Within ML-DFT (r2SCAN), Y₂Pd₄CuSb₃ (P-4m2, tetragonal) is found to have an imaginary dielectric function ε2(633 nm) of 12.8.
V₄Mo₄Cr (I4/mmm, tetragonal) was studied in ML-DFT (r2SCAN), where its absorptive part of the interband relative permittivity at 5 eV equals 14.2.